Estimates only: a machine-learned model predicted what each named method would give, and no value below is a calculation or measurement. Some random noise has been added.

The predicted binding energy (energy released when two neutral defects form a neutral pair) for a single Hf vacancy and a single N atom replacing O in adjacent positions in the HfZrO4 (Pc) lattice, using ML-estimated HSE06, is 2.74 eV.
The table lists the ML-estimated HSE06 defect-pair binding energy (all species neutral, positive for attraction) for a single B interstitial paired with Sb occupying one Al site at nearest-neighbour distance in AlN as 0.7 eV.
The entry for a pair of adjacent defects in β-Ga2O3 comprising a vacant O site and Bi substituting for O (remark: all defects neutral) records the ML-estimated HSE06 defect-pair binding energy as 1.4 eV.
We consider the vanadium interstitial added to a complex of one vacancy and four B on adjoining lattice sites in silicon, for which the ML-estimated HSE06 neutral-interstitial binding energy is about 3.2 eV.
At the ML-estimated HSE06 level, the defect binding energy (pair and separate parts all uncharged, positive means bound) for the nearest-neighbour configuration of Pt at an interstitial site and the Pt interstitial in BeO (P63mc) is about 3.7 eV.
